Predictions of a model fitted to DFT for possibly hypothetical materials.

We ran ML-r2SCAN on the tungsten–cesium anti-site defect pair in cesium ditungstate (Cs2W2O7) (P-1, No. 2) (charge: 0) and found that its site-exchange energy for two neighboring atoms is 5.72 eV.
When the hafnium–chromium anti-site defect pair in HfCrGe (P4/nmm, No. 129) (charge: 0) is calculated with ML-r2SCAN, the site-exchange energy for two neighboring atoms is 1.58 eV.
When the copper–rubidium anti-site defect pair in Rb2Li2Cu2SeS2 (I-4m2, No. 119) (charge: 0) is calculated with ML-r2SCAN, the site-exchange energy for two neighboring atoms is 2.61 eV.
We ran ML-r2SCAN on the strontium–tin anti-site defect pair in SrInSn2 (P4/mmm, No. 123) (charge: 0) and found that its site-exchange energy for two neighboring atoms is 1.25 eV.
When the germanium–selenium anti-site defect pair in PtGeSe (Pca21, No. 29) (charge: 0) is calculated with ML-r2SCAN+rVV10, the site-exchange energy for two neighboring atoms is 1.35 eV.
When the copper–aluminum anti-site defect pair in Nb2CuAl3 (R-3m, No. 166) (charge: 0) is calculated with ML-r2SCAN, the site-exchange energy for two neighboring atoms is 1.12 eV.
When the aluminum–arsenic anti-site defect pair in LaAlAs (I41md, No. 109) (charge: 0) is calculated with ML-r2SCAN, the site-exchange energy for two neighboring atoms is 1.16 eV.
When the magnesium–mercury anti-site defect pair in Hg2MgBeS4 (I-42m, No. 121) (charge: 0) is calculated with ML-r2SCAN, the site-exchange energy for two neighboring atoms is -0.09 eV.
We ran ML-r2SCAN on the rhenium–tantalum anti-site defect pair in Ta2ReB2 (P4/mbm, No. 127) (charge: 0) and found that its site-exchange energy for two neighboring atoms is 2.17 eV.
When the gold–potassium anti-site defect pair in K2Au (P63/mmc, No. 194) (charge: 0) is calculated with ML-r2SCAN, the site-exchange energy for two neighboring atoms is 1.59 eV.
We ran ML-r2SCAN on the gold–platinum anti-site defect pair in Ca6PtAu (Amm2, No. 38) (charge: 0) and found that its site-exchange energy for two neighboring atoms is 0.06 eV.
We ran ML-r2SCAN on the bismuth–cobalt anti-site defect pair in CoBiO3 (R3c, No. 161) (charge: 0) and found that its site-exchange energy for two neighboring atoms is 3.08 eV.
When the niobium–zinc anti-site defect pair in NbZn16 (Cmcm, No. 63) (charge: 0) is calculated with ML-r2SCAN, the site-exchange energy for two neighboring atoms is 2.25 eV.
When the actinium–silicon anti-site defect pair in Ac2Si2O7 (Pnma, No. 62) (charge: 0) is calculated with ML-r2SCAN, the site-exchange energy for two neighboring atoms is 5.29 eV.
When Fe and Sr on each other's sites in SrFeGe3 (I4mm) (charge: 0) is calculated with ML-r2SCAN, the site-exchange energy for two neighboring atoms is 3.69 eV.
We ran ML-r2SCAN on the gold–germanium anti-site defect pair in BaAu3Ge (P4/nmm, No. 129) (charge: 0) and found that its site-exchange energy for two neighboring atoms is 0.29 eV.
When the iridium–gadolinium anti-site defect pair in Gd3Ir3O11 (Pn-3, No. 201) (charge: 0) is calculated with ML-r2SCAN, the site-exchange energy for two neighboring atoms is 3.60 eV.
We ran ML-r2SCAN on the aluminum–indium anti-site defect pair in InAl3N4 (P-43m, No. 215) (charge: 0) and found that its site-exchange energy for two neighboring atoms is -0.37 eV.
When the arsenic–titanium anti-site defect pair in Ti2As3 (Cmce, No. 64) (charge: 0) is calculated with ML-r2SCAN, the site-exchange energy for two neighboring atoms is 3.38 eV.
We ran ML-r2SCAN on the sulfur–rubidium anti-site defect pair in RbLi3S2 (C2/m, No. 12) (charge: 0) and found that its site-exchange energy for two neighboring atoms is 4.83 eV.
When the iron–molybdenum anti-site defect pair in VMoFe2 (P4/mmm, No. 123) (charge: 0) is calculated with ML-r2SCAN, the site-exchange energy for two neighboring atoms is 0.06 eV.
We ran ML-r2SCAN on the ruthenium–hafnium anti-site defect pair in Hf6RuBi2 (P-62m, No. 189) (charge: 0) and found that its site-exchange energy for two neighboring atoms is 2.30 eV.
When the magnesium–iridium anti-site defect pair in IrMg3 (Pnma, No. 62) (charge: 0) is calculated with ML-r2SCAN, the site-exchange energy for two neighboring atoms is 2.08 eV.
When the molybdenum–lithium anti-site defect pair in K2NaLiMo6Se8 (P-1, No. 2) (charge: 0) is calculated with ML-r2SCAN+rVV10, the site-exchange energy for two neighboring atoms is 3.00 eV.
We ran ML-r2SCAN on the cadmium–magnesium anti-site defect pair in CdMgSe2 (Pmc21, No. 26) (charge: 0) and found that its site-exchange energy for two neighboring atoms is 0.04 eV.
When the aluminum–titanium anti-site defect pair in Ti3AlAs (Pm-3m, No. 221) (charge: 0) is calculated with ML-r2SCAN, the site-exchange energy for two neighboring atoms is 0.78 eV.
We ran ML-r2SCAN on the boron–silicon anti-site defect pair in Ba3YSi2B9O22 (P222, No. 16) (charge: 0) and found that its site-exchange energy for two neighboring atoms is 0.91 eV.
When the oxygen–tin anti-site defect pair in tin dioxide (SnO2) (C2, No. 5) (charge: 0) is calculated with ML-r2SCAN+rVV10, the site-exchange energy for two neighboring atoms is 9.16 eV.
When Rh and Mg on each other's sites in Mg2RhO4 (I41/acd) (charge: 0) is calculated with ML-r2SCAN, the site-exchange energy for two neighboring atoms is 1.01 eV.
When the zinc–copper anti-site defect pair in Mg6CuZn (I4/mmm, No. 139) (charge: 0) is calculated with ML-r2SCAN, the site-exchange energy for two neighboring atoms is -0.06 eV.
We ran ML-r2SCAN+rVV10 on the bismuth–thallium anti-site defect pair in BiTl3S6 (P21/m, No. 11) (charge: 0) and found that its site-exchange energy for two neighboring atoms is 0.06 eV.
When Zn and Mg on each other's sites in MgZn7Te8 (F-43m) (charge: 0) is calculated with ML-r2SCAN+rVV10, the site-exchange energy for two neighboring atoms is -0.12 eV.